Approximate values: calculated results with some random noise added.

Within approximate DFT-HSE06, the trap depth E_c − E_t (2-/3-) for B on C's site next to a vacancy of C in C (Fd-3m) (remark: B_C–v_C(-3) may not be converged) comes to about 0.23 eV.
This section concerns the Hf_In–V_In complex in InGaZnO4 (#10, chemically ordered alloy) (remark: Hf_In–v_In can rearrange into a lower defect), whose trap depth E_c − E_t (-/2-) in approximate DFT-HSE06 is 1.72 eV.
Approximate DFT-HSE06 predicts the trap depth E_c − E_t (+/0) for the Fe_Ga–Li_i complex in monoclinic Ga2O3 to be 1.12 eV.
In this work, the trap depth E_c − E_t (+/0) for the Si_Al–V_Al complex in α-Al2O3 (#167) (remark: Si_Al–v_Al can rearrange into a lower defect) at the approximate DFT-HSE06 level is about 6.6 eV.
The table lists the approximate DFT-HSE06 trap depth E_c − E_t (2+/+) for the N_O–Si_Ga complex in beta-Ga2O3 as 2.94 eV.
With approximate DFT-HSE06, the trap depth E_c − E_t (-/3-) for N on O's site next to a vacancy of Al in alpha-Al2O3 (R-3c) (remark: N_O–v_Al can rearrange into a lower defect) is 5.07 eV.
The approximate DFT-HSE06 prediction for the trap depth E_c − E_t (-/2-) of the Sn_Ge–V_Ge complex in Ge is about 0.34 eV.
With exchange and correlation described by approximate DFT-HSE06, the trap depth E_c − E_t (+/-) for Sn on Hf's site next to interstitial H in monoclinic HfO2 (P21/c) is 1.53 eV.
